Crystal & Method & Interface energy [J/m^2] \\
\hline
PdSn4 on BP(001) & ML-DFT (r2SCAN) & 0.91 \\
YGa$_6$ on AlGaN$_2$ (10-10) & ML-DFT (r2SCAN) & 0.93 \\
Ti$_2$N on 3C-SiC (110) & ML-DFT (r2SCAN) & 1.97 \\
ZrBi on GaSb (100) & ML-DFT (r2SCAN) & 0.30 \\